| Formula | Symmetry | Theory | Estimated band gap [eV] |
|---|---|---|---|
| V2BrClF4 | P-1 | ML-r²SCAN+U+rVV10 | 1.25 |
| Sn3Po2Bi3 | P4mm | ML-r²SCAN+rVV10 | 0.00 |